Estimates, from a fitted model

Slide 4: cubic YCo₄In intermetallic (F-43m, cubic) at a glance
ML-estimated Debye temperature: 320 K